ML-r²SCAN+rVV10 gives a film of ScSe(100) on VH2(111) (remark: this method failed a lab check) a work of separation of 1.21 J/m^2.
ML-r²SCAN+rVV10 gives a film of YScO3(100) on BaAgP(11-20) (remark: this method failed a lab check) a work of separation of 1.01 J/m^2.
ML-r²SCAN+rVV10 gives Pnma GdAlO3(110) on Pnma GeS(001) (remark: this method failed a lab check) a work of separation of 0.78 J/m^2.
ML-r²SCAN+rVV10 predicts that a film of ZrS2(0001) on BaTe(100) (remark: this method failed a lab check) has a work of separation of 0.35 J/m^2.
ML-r²SCAN+rVV10 gives a film of Bi4Se3(0001) on Cu(110), fit 2 (remark: this method failed a lab check) a work of separation of 1.41 J/m^2.
ML-r²SCAN+rVV10 gives a film of CsF(100) on Nd2S3(101) (remark: this method failed a lab check) a work of separation of 0.65 J/m^2.
ML-r²SCAN+rVV10 predicts that a film of TlBr(110) on cubic TaN(100) (remark: this method failed a lab check) has a work of separation of 0.83 J/m^2.
ML-r²SCAN+rVV10 gives a film of GaP(110) on LaOBr(001), fit 2 (remark: this method failed a lab check) a work of separation of 0.19 J/m^2.
ML-r²SCAN+rVV10 gives P-3m1 Ge2Sb2Te5(0001) on P63/mmc Ti(10-10) (remark: this method failed a lab check) a work of separation of 2.60 J/m^2.
ML-r²SCAN+rVV10 predicts that Pa-3 SrN2O6(111) on I41/amd YSi2(001) (remark: this method failed a lab check) has a work of separation of 0.89 J/m^2.
ML-r²SCAN+rVV10 gives a film of SnF3(100) on NaLuS2(10-14) (remark: this method failed a lab check) a work of separation of 0.63 J/m^2.
ML-r²SCAN+rVV10 predicts that a film of Nb4AlC3(0001) on PdCoO2(01-15) (remark: this method failed a lab check) has a work of separation of 4.14 J/m^2.
ML-r²SCAN+rVV10 predicts that C2/m Nb6C5(021) on Pm-3m MgAu(110), fit 2 (remark: this method failed a lab check) has a work of separation of 2.28 J/m^2.
ML-r²SCAN+rVV10 gives a film of Pd3S(001) on ferroelectric orthorhombic HfO2(110) (remark: this method failed a lab check) a work of separation of 1.55 J/m^2.
ML-r²SCAN+rVV10 gives I4/mmm Ba2ZrO4(001) on Fm-3m TaN(100) (remark: this method failed a lab check) a work of separation of 1.12 J/m^2.
ML-r²SCAN+rVV10 predicts that a film of BaS3(100) on SrSi6N8(010) (remark: this method failed a lab check) has a work of separation of 1.22 J/m^2.
ML-r²SCAN+rVV10 predicts that a film of VN(100) on PrH2(110) (remark: this method failed a lab check) has a work of separation of 1.42 J/m^2.
ML-r²SCAN+rVV10 gives a film of fcc Co(111) on HfS2(0001) (remark: this method failed a lab check) a work of separation of 1.11 J/m^2.
ML-r²SCAN+rVV10 predicts that a film of Cs2Se3(110) on BaTe(100) (remark: this method failed a lab check) has a work of separation of 0.29 J/m^2.
ML-r²SCAN+rVV10 gives a film of PrAlO3(0001) on SrPo(100) (remark: this method failed a lab check) a work of separation of 0.68 J/m^2.
ML-r²SCAN+rVV10 predicts that a film of YCuS2(100) on TiPtSn(110) (remark: this method failed a lab check) has a work of separation of 1.38 J/m^2.
ML-r²SCAN+rVV10 predicts that a film of CaWO4(001) on Na2S5(001) (remark: this method failed a lab check) has a work of separation of 0.36 J/m^2.
ML-r²SCAN+rVV10 predicts that a film of CaTe(100) on rhombohedral Al2O3(0001) (remark: this method failed a lab check) has a work of separation of 1.12 J/m^2.
ML-r²SCAN+rVV10 predicts that a film of hexagonal CdSe(10-10) on SrS2(112) (remark: this method failed a lab check) has a work of separation of 0.68 J/m^2.
ML-r²SCAN+rVV10 gives a film of ZnSe(110) on CaNb2O4(100) (remark: this method failed a lab check) a work of separation of 0.81 J/m^2.
ML-r²SCAN+rVV10 predicts that a film of SnO2(100) on BaGeF6(01-12) (remark: this method failed a lab check) has a work of separation of 0.71 J/m^2.
ML-r²SCAN+rVV10 predicts that a film of HfB12(100) on IrSi(001) (remark: this method failed a lab check) has a work of separation of 3.25 J/m^2.
ML-r²SCAN+rVV10 predicts that a film of hexagonal NbN(10-10) on TiAlN2(001) [rock salt (100)] (remark: this method failed a lab check) has a work of separation of 3.63 J/m^2.
ML-r²SCAN+rVV10 gives a film of In2O3(100) on cubic PbTiO3(100) (remark: this method failed a lab check) a work of separation of 1.68 J/m^2.
ML-r²SCAN+rVV10 predicts that a film of CaSc2O4(100) on Pm(0001) (remark: this method failed a lab check) has a work of separation of 1.57 J/m^2.
ML-r²SCAN+rVV10 predicts that a film of Cs2O(0001) on InAs(110) (remark: this method failed a lab check) has a work of separation of 0.36 J/m^2.
ML-r²SCAN+rVV10 predicts that a film of BaO(100) on AlAsO4(0001) (remark: this method failed a lab check) has a work of separation of 1.84 J/m^2.